A fitted model's guesses for materials that may not exist (not calculations)

monoclinic Ba6P2NF3 (No. 12) was studied in ML-r2SCAN+rVV10, where its hole effective mass m_p* equals 4.2 mₑ.

Within ML-r2SCAN+rVV10, Ge–As–Se glass (55 at.% Ge, 21 at.% As and 24 at.% Se) (remark: a learned potential made the glass) is found to have a mass density of 4.97 g/cm^3.

Rb3InOS2 (C2/m) was studied in ML-DD-RSH-CAM with spin-orbit coupling, where its estimated VBM–CBM gap equals 4.73 eV.

Ge–Si–S glass (4 at.% Ge, 7 at.% Si and 89 at.% S) was studied in ML-r2SCAN+rVV10 (remark: a learned potential made the glass), where its ΔE_form equals -0.11 eV/atom.

the Tl(10-10)/monolayer HfSe2 junction was studied in ML-r2SCAN+rVV10 with HSE06 band edges (remark: this method failed a lab check), where its Schottky barrier height for electrons equals 0.18 eV.

Within ML-r2SCAN+rVV10, Fm-3m HfN(100) on top of P-4m2 AlInP2(001) [zincblende (100)] (remark: this method failed a lab check) is found to have an ideal work of separation of 1.52 J m⁻².

Within ML-r2SCAN+rVV10 with HSE06 band edges, the ZrSiS/monolayer WSe2 junction (remark: this method failed a lab check) is found to have a Schottky barrier height for electrons of 1.35 eV.

C2/m Nb2Se(001) on Ia-3 Ho2O3(110) was studied in ML-r2SCAN+rVV10 with HSE06 band edges (remark: this method failed a lab check; 4f levels left out), where its Schottky barrier height for electrons equals 1.82 eV.